Machine-learning estimates, not calculations

Within ML-estimated DFT-HSE06, a P atom occupying an O lattice site adjacent to a Ti atom occupying a Hf lattice site in o-HfO$_{2}$ (space group Pca2$_{1}$) is found to have a binding energy of the complex (($\mathrm{P_{O}}$–$\mathrm{Ti_{Hf}}$)$^{•}$ from $\mathrm{P_{O}}^{•}$ + $\mathrm{Ti_{Hf}}^{×}$, energy released on pairing) of 1.02 eV.